A fitted model's guesses for real and hypothetical materials

| Formula | Symmetry | System | Method | Remark | Result |
|---|---|---|---|---|---|
| Sn | I41/amd | dilute Ga solute | ML-r2SCAN meta-GGA | - | solution enthalpy referenced to the pure solute element 0.26 eV |
| Tb2O3 gate dielectric on InAs | - | - | ML-r2SCAN with hybrid band edges | a learned potential made the glass; this method failed a lab check; 4f levels left out | conduction band offset (Tb2O3 relative to InAs) 2.95 eV |
| PbP2Se6 | R3 | - | ML-r2SCAN+rVV10 | - | average electron effective mass 0.42 m₀ |
| amorphous La40Hf32Zr28 oxide | - | - | ML-r2SCAN+rVV10 | a learned potential made the glass | formation energy -3.75 eV/atom |
| KNb4O5F | P4/mmm | - | ML-r2SCAN meta-GGA | - | G 101 GPa |
| KTaxNb1−xO3 (x = 0.5)/SrZrO3 heterojunction, pseudomorphic on LaAl0.75In0.25O3(001) | - | - | an ML model of a dielectric-dependent hybrid + spin-orbit coupling | this method failed a lab check | valence band offset (KTa0.5Nb0.5O3 relative to SrZrO3) 0.20 eV |
| LuAu | Pm-3m | (111)-oriented surface | ML-r2SCAN meta-GGA | - | work function φ 3.18 eV |
| TiTe2/single-layer PtS2 contact | - | - | ML-r2SCAN+rVV10 | - | Wad (unrelaxed) 0.27 J m-2 |
| NiAl(110)/rutile-type TiO2(110) | - | - | ML-r2SCAN+rVV10 | this method failed a lab check | ideal work of separation (W_sep) 1.25 J m-2 |
| Ra2CeO4 | Pbam | - | ML-HSE06 hybrid DFT | - | predicted energy gap 3.97 eV |
| Heusler Co2MnGe(100)/hexagonal MnTe(11-20) interface | - | - | ML-r2SCAN+rVV10 with HSE06 band edges | this method failed a lab check | electron barrier height 0.59 eV |
| amorphous As26Ge17Te57 | - | - | ML-r2SCAN+D3 | a learned potential made the glass | formation energy 0.10 eV/atom |
| NiGe(LaO3)2 | R-3 | - | ML-r2SCAN+U | - | mh* 1.71 m₀ |
| Ti0.8Si0.2O1.2 gate dielectric on Si | - | - | ML-r2SCAN with hybrid band edges | a learned potential made the glass; this method failed a lab check | conduction band offset (Ti0.8Si0.2O1.2 relative to Si) 0.62 eV |
| Ag8BiGa7O16 | P2/m | Pb on Bi's site | ML-r2SCAN with HSE06 band edges | further charges may be stable | ε(0/−) − Ev 0.68 eV |
| CaLaCuTeSe2 | Cmcm | - | ML-r2SCAN+rVV10 | without LO-TO splitting | highest Γ-point phonon frequency 198 cm⁻¹ |